ML-r²SCAN+U gives the (100) surface plane of La₂WO₅(O₂) (P1) (from the bulk band edges) an ionization potential of 6.2 eV. ML-DFT (r2SCAN) gives Ga and Rh on each other's sites in Ba6ScNb2Ga7Rh6 (P1) (charge: 0) a swap energy ΔE_swap for two nearby atoms of 1.0 eV. ML-hybrid DFT (HSE06) predicts that the (102) surface plane of Os₂O₅ (P2₁) (from the bulk band edges) has an ionization potential of 7.4 eV. ML-DFT (r2SCAN) gives LiScRhBi (F-43m) a high-frequency dielectric constant of 22. ML-r²SCAN+rVV10 predicts that a zirconium dihydride (101) (I4/mmm)/AgCu₂PS₄ (110) (Pmn2₁) junction, coincidence cell 3 (remark: this method failed a lab check) has a work of separation W_sep of 1.1 J/m^2. ML-r²SCAN with HSE06 band edges gives Au₂Ga deposited on β-Ga₂O₃ (-201) (remark: this method failed a lab check) an n-SBH of 0.5 eV. an ML model of a learned potential gives amorphous Ge40Si5Se39Te16 a density of 4.6 g cm⁻³. an ML model of the study of adsorption in HSE06+D4 (starting from r²SCAN+rVV10's structures) gives the (112) surface of La4Zn3Cu2Ge12 (C2/m) a NH₃ adsorption energy (HSE06+D4) of -1.0 eV. ML-r²SCAN+rVV10 predicts that CsCaI3 (Pnma) has a valence-band hole effective mass of 2.5 m_0. ML-HSE06+SOC gives the interface of Al₀.₅₆₂₅Ga₀.₄₃₇₅As with Al₀.₈₇₅Ga₀.₁₂₅As, pseudomorphic on GaAs₀.₇₅Sb₀.₂₅(001) (remark: this method failed a lab check) a valence-band offset (first layer minus the second layer) of 0.2 eV. ML-hybrid DFT (HSE06) gives RbBO₂ (P6₃/m) a predicted band gap of 5.7 eV. ML-DFT (r2SCAN) predicts that PdIr₂F₉ (P321) (remark: without LO-TO splitting) has a highest phonon wavenumber at q = 0 (without LO–TO splitting) of 590 cm⁻¹. ML-DFT (r2SCAN) gives the (101) surface plane of SrCa₂(BO₃)₂ (I4/mcm) an E_surf of 0.8 J/m^2. ML-DFT (r2SCAN) predicts that CsIrRh2SeS (C2/m) has a modulus of rigidity of 26 GPa. ML-r²SCAN with HSE06's shift gives glassy Zr₀.₉₄Si₀.₀₆O₂ (remark: a learned potential made the glass; this method failed a lab check) a predicted optical band gap (Tauc) of 5.1 eV. ML-hybrid DFT (HSE06) predicts that Zn₃YRhO₆ (R3m) has a high-frequency dielectric constant of 4.3. ML-DFT (r2SCAN) predicts that Yb₂Hf₂Si₅PoP₂N₈ (Immm) has a modulus of rigidity of 65 GPa. ML-r²SCAN+rVV10 gives a neutral In vacancy in NaNi2In9 (P6/mmm) (In-rich) a defect formation enthalpy ΔHf of 0.3 eV. ML-r²SCAN+rVV10 gives F-43m InAs(110) on I-42d ZnGeAs2(101) (remark: this method failed a lab check) a work of separation W_sep of 0.8 J/m^2. ML-DFT (r2SCAN) predicts that Al₆Zn₂SiGeP₁₀ (P1) has a bulk modulus K of 89 GPa. ML-DFT (r2SCAN) gives Y₃Ni₄In₇ (C2/m) a predicted band gap of 0.0 eV. ML-r²SCAN+U gives LiVF₄·H₂O (Pnma) (remark: without LO-TO splitting) a highest phonon wavenumber at q = 0 (without LO–TO splitting) of 3731 cm⁻¹. ML-DFT (r2SCAN) gives the (121) surface of LaFeCo (Imma) an E_surf of 1.0 J/m^2. ML-r²SCANh predicts that Cu₂ScAlO₄ (Pbcn) (remark: without LO-TO splitting) has a highest phonon wavenumber at q = 0 (without LO–TO splitting) of 800 cm⁻¹.